# Machine-learning estimates for possibly hypothetical materials

- W(110) on Mg-ended KMgF3(001) (cubic perovskite structure): ML-r2SCAN+rVV10 with HSE06 band edges electron barrier 4.29 eV